Surrogate-model predictions

- trigonal Ni2In3(01-11)/C15 YNi2(111): ML-estimated r²SCAN+rVV10 work of separation 2.9 J m-2
- MoSi2-type TaNi2(001)/tetragonal CuInS2(110): ML-estimated r²SCAN+rVV10 (remark: this method failed a lab check: work of separation) work of separation 2.3 J m-2
- CuZn(110)–LaScO3(100) interface: ML-estimated r²SCAN+rVV10 (remark: this method failed a lab check: a work of adhesion's change between two substrates) work of separation 1.1 J m-2
- C15 NdPt2(100)/tetragonal ZnGa2Se4(100): ML-estimated r²SCAN+rVV10 (remark: this method failed a lab check: work of separation) work of separation 1.8 J m-2
- orthorhombic InOF(011)/monoclinic InTaO4(11-1): ML-estimated r²SCAN+rVV10 work of separation 1.6 J m-2
- cubic LaB6(111)/antifluorite Li2O(111): ML-estimated r²SCAN+rVV10 (remark: this method failed a lab check: work of separation) work of separation 0.5 J m-2
- hexagonal MnSb(10-10)/cubic Mo3Ge(100): ML-estimated r²SCAN+rVV10 work of separation 2.9 J m-2
- pyrite-type PdAs2(110)/fcc Al(100): ML-estimated r²SCAN+rVV10 work of separation 1.9 J m-2
- monoclinic Nb6C5(110)/hexagonal FeSn(10-10): ML-estimated r²SCAN+rVV10 work of separation 2.7 J m-2
- Re(0001)–NbB(111) interface: ML-estimated r²SCAN+rVV10 (remark: this method has passed no lab check, and failed one on pairs that react) work of separation 5.1 J m-2
- bcc V(110)/trigonal Tm2O2S(01-11): ML-estimated r²SCAN+rVV10 (remark: this method failed a lab check: work of separation) work of separation 2.5 J m-2
- Sb(0001)–HfSi2(111) interface: ML-estimated r²SCAN+rVV10 (remark: this method has passed no lab check, and failed one on pairs that react) work of separation 0.8 J m-2
- I4/mmm Mn3Ga(001) on C2/m AlNbO4(20-1): ML-estimated r²SCAN+rVV10 (remark: this method failed a lab check: work of separation) work of separation 0.9 J m-2
- Pm-3n V3Sn(100) on I41/amd In2S3(001): ML-estimated r²SCAN+rVV10 (remark: this method failed a lab check: work of separation) work of separation 2.1 J m-2
- C2/m TaSb2(001) on I4/mcm Mo5Ge3(101): ML-estimated r²SCAN+rVV10 work of separation 3.6 J m-2
- bcc W(100)/cubic MgAu(110): ML-estimated r²SCAN+rVV10 work of separation 3.1 J m-2
- cubic LuMg(100)/orthorhombic Ca2SiO4(100): ML-estimated r²SCAN+rVV10 (remark: this method failed a lab check: work of separation) work of separation 1.1 J m-2
- Fm-3m ThGe(100) on Fm-3m BaTe(100): ML-estimated r²SCAN+rVV10 (remark: this method failed a lab check: work of separation) work of separation 0.6 J m-2
- cubic FeNi3(110)/rhombohedral Ga2O3(01-12): ML-estimated r²SCAN+rVV10 (remark: this method failed a lab check: work of separation) work of separation 2.2 J m-2
- Ir(001) on Ta-ended TaN(0001) (tungsten carbide structure): ML-estimated r²SCAN+rVV10 (remark: this method has passed no lab check, and failed one on pairs that react) work of separation 7 J m-2
- P63/mmc Mg(0001) on P-3m1 SrMg2Sb2(0001): ML-estimated r²SCAN+rVV10 (remark: this method failed a lab check: work of separation) work of separation 0.7 J m-2
- tetragonal MoO2(100)/cubic V3Ge(100): ML-estimated r²SCAN+rVV10 work of separation 3.4 J m-2
- R-3m KDyS2(0001) on Pnma YF3(101): ML-estimated r²SCAN+rVV10 work of separation 0.4 J m-2
- tetragonal Zr5Te4(100)/monoclinic ZrTe3(10-1): ML-estimated r²SCAN+rVV10 work of separation 0.8 J m-2
- CsCl-type LiTl(100)/monoclinic NbAs2(20-1): ML-estimated r²SCAN+rVV10 work of separation 1.9 J m-2
- P63/m Nb3Se4(10-10) on Im-3m Fe(110): ML-estimated r²SCAN+rVV10 work of separation 2 J m-2
- orthorhombic FeAl6(001)/cubic Cs2SnCl6(111): ML-estimated r²SCAN+rVV10 (remark: this method failed a lab check: work of separation) work of separation 1.1 J m-2
- monoclinic ZrS3(001)/cubic ZrO2(110): ML-estimated r²SCAN+rVV10 work of separation 0.6 J m-2
- cubic TiRu(100)/NaTl-type LiGa(111): ML-estimated r²SCAN+rVV10 work of separation 2.9 J m-2
- orthorhombic Y3Ge5(010)/HfO2(010) [Pbca]: ML-estimated r²SCAN+rVV10 (remark: this method failed a lab check: work of separation) work of separation 1.9 J m-2
- Sr(001)–Pd2Si(10−11) interface: ML-estimated r²SCAN+rVV10 (remark: this method has passed no lab check, and failed one on pairs that react) work of separation 2 J m-2
- Fm-3m RbCl(100) on R-3m YOF(01-12): ML-estimated r²SCAN+rVV10 work of separation 0.3 J m-2